Estimates from a network trained on simulations for materials that may not exist

Formula, Space group, Theory, Reflectance at a wavelength of 550 nm [%]
hexagonal SrSm2SiSnGe, "P6_3mc, no. 186", ML-DFT-r2SCAN, 44.7